Estimates for ideal, clean interfaces

## thulium (10-11) deposited on ThNiSn (110)
estimated r2SCAN+rVV10 results
remark: this method failed a lab check: work of separation
work of separation per unit area: 2.43 J/m2

## Fdd2 Sr3P4(100) on C2/m Lu2Si2O7(110)
estimated r2SCAN+rVV10 results
work of separation per unit area: 0.87 J/m2

## lanthanum gallate (120) with a lithium (110) overlayer
estimated r2SCAN+rVV10 results
remark: this method failed a lab check: a work of adhesion's change between two substrates
interface separation energy: 1.69 J/m2

## Pm-3m CuAu3(111) on Pnnm CrB4(001)
estimated r2SCAN+rVV10 results
work of separation per unit area: 2.79 J/m2